Estimates for ideal, clean interfaces

Task: estimate the surrogate r2SCAN+rVV10 result for Ag(110) (Fm-3m) on CaSnO3(10-14) (R-3) (remark: this method failed a lab check: work of separation).
Answer: interfacial work of separation 1 J m-2

Q: What does surrogate r2SCAN+rVV10 give for Pm-3m Ni3Si(100) on P63/mmc Hf(10-10)?
A: The interfacial work of separation is 5.1 J m-2.